Sr2Mg2Sb2O in C2/m / ML-r2SCAN+rVV10 / lattice vibrational free energy at 1000 K -401 meV per atom
triclinic K$_{2}$UBi$_{4}$PbO$_{12}$ in #2 / ML-DFT-r2SCAN / predicted direct band gap 2.0 eV